Machine-learning estimates, not calculations

[ML-estimated r²SCAN+rVV10] Ta(110)/NdN(100) interface (remark: this method failed a lab check: work of separation): work of separation = 2.6 J/m²